crystal & symmetry & theory & remark & result \\
\hline
Hf$_{5}$Si$_{3}$ contact on Cd$_{2}$SeTe(001) & - & ML-r²SCAN with HSE06 band edges & this method failed a lab check & n-SBH -0.1 eV \\
amorphous Ti0.9Ta0.1O1.76N0.2 on Ge & - & ML-r²SCAN with hybrid band edges & a learned potential made the glass; this method failed a lab check & electron injection barrier 1.0 eV \\
Mg$_{0.3125}$Zn$_{0.6875}$S/Ga$_{0.875}$Al$_{0.125}$As heterojunction grown on InP(110) & - & ML-HSE06 + SOC & this method failed a lab check & band offset CBM(Al$_{0.125}$Ga$_{0.875}$As) − CBM(Zn$_{0.6875}$Mg$_{0.3125}$S) -0.3 eV \\
intermetallic MnGa$_{4}$CuAu$_{6}$ & P4mm, tetragonal & ML-r²SCAN & - & modulus of elasticity in shear 20 GPa \\